Estimates from a network trained on simulations for materials that may not exist (not calculations).

Formula, Symmetry, Theory, Remark, Result
In₃Ca₃N₅, "C2/c, #15", ML-r2SCAN, -, bulk modulus 95 GPa
amorphous Zn₀.₈Ti₀.₂O₀.₈₇N₀.₂₂ in contact with GaN, -, ML-r²SCAN with hybrid band edges, a learned potential made the glass; this method failed a lab check, electron barrier -0.09 eV